ML-r2SCAN predicts that Bi₂ClO₄Sm (#123) has an electron effective mass of 0.29 m_e.

ML-r2SCAN with HSE06 band edges predicts that the c-BN(001)/NbCr₂ interface (remark: this method failed a lab check) has an electron barrier of 3.23 eV.

ML-r2SCAN+rVV10 predicts that AgPrS₃Sn (#156) has a bulk modulus of 56 GPa.

ML-r2SCAN+rVV10 on a learned potential's paths gives bromine vacancy (V_{Br}) diffusion in BaBr₆NaSc (#163) (ion charge: -1, path: the easiest) a migration barrier of 0.47 eV.

ML-r2SCAN and HSE06 gives La₃O₆Rh (#12) a static dielectric constant of 18.8.

ML-HSE06 predicts that Mg2SnI6 (P-31m) has a predicted band gap of 3.20 eV.

ML-r2SCAN+rVV10 gives the Hf(0001)/N-terminated MoN(112̄0) interface (remark: this method failed a lab check) a work of separation of 4.79 J/m².

ML-r2SCAN gives AsGeSe (#29) a shear modulus of 11.9 GPa.

ML-r2SCAN predicts that Cu₂Er₆Sn (#71) has a plasma frequency of 1.65 eV.

ML-r2SCAN gives Cu₂LaYZn (#63) a bulk modulus of 66 GPa.

ML-r2SCAN predicts that Ir dissolved in Au at 600 K has a free energy of segregation to grain boundaries of -0.06 eV.

ML-r2SCAN with HSE06 band edges gives LaB6 on β-Ga2O3(001) (remark: this method failed a lab check) an electron barrier of 0.01 eV.

ML-r2SCAN gives Cu₄PdY (#216) a plasma frequency of 4.55 eV.

ML-r2SCAN predicts that Ge₅K₂O₁₃Sn (#2) (300 K) has an isotopically pure lattice thermal conductivity of 1.48 W/(m K).

ML-r2SCAN+U predicts that NiScPaO6 (P-31c) has an electron effective mass of 4.5 m_e.

ML-r2SCAN gives BiCaInO₄ (#2) (remark: without LO-TO splitting) a highest zone-center phonon of 602 cm-1.